- Zn9Mg2Sr3 (space group Immm): ML-r2SCAN plasma energy ħω_p 4.27 eV
- Mo3Al2P4 (space group C2): ML-r2SCAN plasma energy ħω_p 2.13 eV
- Ga5ZnCo4 (space group P4/mmm): ML-r2SCAN plasma energy ħω_p 3.96 eV
- ScAl3Sb2 (space group Cmcm): ML-r2SCAN plasma energy ħω_p 4.08 eV
- ZrTiAl2 (space group I4/mmm): ML-r2SCAN plasma energy ħω_p 3.99 eV
- AgGa4Cr2Sr (space group Cmmm): ML-r2SCAN plasma energy ħω_p 2.89 eV
- TiV4Si5Ni2Ir2 (space group P4/mmm): ML-r2SCAN plasma energy ħω_p 2.00 eV
- HfNb3Ru4 (space group Pmmm): ML-r2SCAN plasma energy ħω_p 4.71 eV
- Bi2Ni3GaBa6P6 (space group R3m): ML-r2SCAN+rVV10 plasma energy ħω_p 2.51 eV
- PtPdAs4 (space group P2_1/c): an ML model of the bands' velocities (r2SCAN, with PBEsol's spin-orbit correction) plasma energy ħω_p (r2SCAN) 1.74 eV
- MgCa4Ba (space group Pmma): ML-r2SCAN plasma energy ħω_p 2.02 eV
- Bi2RhSr6 (space group R3): an ML model of the bands' velocities (r2SCAN, with PBEsol's spin-orbit correction) plasma energy ħω_p (r2SCAN) 1.28 eV